Surrogate-model predictions for possibly hypothetical materials.

crystal; space group; case; functional; remark; result
amorphous SiO₂/HfO₂ with a mixed-oxide dipole layer (75% Ba, 25% Yb); -; -; ML-r2SCAN meta-GGA; "a learned potential made the glass; this method failed a lab check; the HfO2 is largely crystalline"; threshold-voltage change (ΔVTH) -1.164 V
AgReO₄; I4₁/a, no. 88; (123) surface plane; ML-r2SCAN+rVV10; -; γ_surf 0.44 J/m2
Na8Sb2S; C2/m; -; ML-r2SCAN meta-GGA; -; shear modulus 12.3 GPa
Li₃Zr₆AgGe₂O₈; C2/m, no. 12; -; ML-HSE06 hybrid DFT; -; estimated bandgap 0.00 eV
CsNa₂AsO₄; I4̄2m, no. 121; Cs_Na center; ML-HSE06 hybrid DFT; further charges may be stable; acceptor ionization energy (0/-) 5.42 eV
YScBiSe; R3m, no. 160; -; ML-r2SCAN+rVV10; -; shear modulus 41.5 GPa
amorphous Si₀.₉₆Mg₀.₀₄O₁.₅₅N₀.₂₇; -; -; an ML model of a learned potential; -; density ρ 2.38 g/cm³
BaLaSn₂SiP₃S₁₂; P1, no. 1; (010) surface plane, from the bulk band edges; ML-r2SCAN meta-GGA; -; VBM depth below vacuum 6.07 eV